Estimates, from a fitted model

For each compound: ML-estimated fundamental gap [eV]; ML-estimated shear modulus [GPa]; ML-estimated melting point T_m [kelvins]; ML-estimated total thermal conductivity [W/m·K]
BiMnAlO₅ 1.8 66 1477 2.62
BiSn₂I₃O₂ 1.6 13 755 0.70
Ca₂NCl 3.0 43 1780 4.79
Cd₀.₅₇Al₀.₄₃Te₀.₅₅Sb₀.₄₅ 1.7 20 1141 2.39
Ge₄In₁.₉₅Ga₀.₀₅Te₂Se₅ 1.1 15 844 0.60
Ag₂Zn₃Eu₄Ge₂S₁₂ 2.3 24 1359 1.06
MnCo4O5 3.0 65 1810 6.9
Al₀.₂₂Cd₀.₇₈Sb₀.₁Te₀.₉ 1.6 16 1141 1.11
GaAgGe3S6.4O1.6 3.0 17 983 0.91
Ba₂.₄Cd₀.₆P₂ 1.2 20 1534 1.11
AgZrCsS₃ 1.8 20 1303 0.63
Sb₂Se₁.₈₄S₁.₁₆ 1.3 15 834 1.00
SrGdAgSe3 2.1 26 1514 0.97
Cr0.46V0.54O2 2.6 60 1694 6.9
MgSi₀.₉₆Ge₀.₀₄N₂ 5.5 110 2059 17.4
I₅S₃Sm₃Sr 2.8 15 1395 0.78